Estimates, from a fitted model

Columns: ML-estimated bandgap [electron volts]; ML-estimated melting temperature T_m [K]; ML-estimated Debye temperature [K]
BaS0.7Se0.3: 3.51 2149 230
NdCsMgSe3: 2.78 1507 180
Li0.2H0.8InI4O12: 4.11 718 230
Cd12Si0.1Ge16.9B8O58 (P-4): 4.33 1439 440
K3O8P2Sm: 7.24 1542 400
Zr0.47As1.53N3.03O0.12: 2.73 1201 390
Zn0.7Ga0.4P0.3S0.6: 2.47 1468 340
La4Co(SbS5)2: 1.14 1430 260
Ba0.06Ca1.94GeS4: 3.00 1451 300
BaMgSiS4: 4.20 1462 270
Co2TeAs2O10: 2.83 1245 390
SrAl4Se7: 3.46 1395 240
P2Pb2S5: 2.30 948 190
K3Sb2Ag3S7 (Cmcm): 2.23 861 180
Y0.86In0.14N: 1.92 2319 540
Cs3HoAg10HgSe9: 1.22 1100 150
LaNbIO2: 1.09 1834 250
CsSn2Br2.5I2.5: 2.80 623 110
BiPPd2S6: 1.54 961 190
NdAg3Cl6: 3.38 739 150
K2CaC1.98Ti0.02O6: 5.66 1162 400
BeZn3Ga4Te10: 1.75 1153 220
ErGeS5Y: 2.20 1475 310
NaLa2Ag3S5: 2.18 1315 240